| Compound | Symmetry | System | Theory | Remark | Result |
|---|---|---|---|---|---|
| NaCa3RuO6 | R-3c, no. 167 | - | ML-r²SCAN shifted to the HSE06 gap | - | refractive index at 589 nm (along c) 2.29 |
| In6CO2Ir2 | C2/m, no. 12 | - | ML-r2SCAN | - | interband ε2 (3 eV) 10.8 |
| Sn2Co2In3Al | Cm, no. 8 | - | ML-r2SCAN | - | interband ε2 (3 eV) 21.6 |
| Sr3GeTe | Pnma, no. 62 | interstitial H (H_i), in the growth that favours it most | ML-r²SCAN+rVV10 with HSE06 band edges | further charges may be stable | formation energy with Fermi level at valence band top (charge -1) 1.26 eV |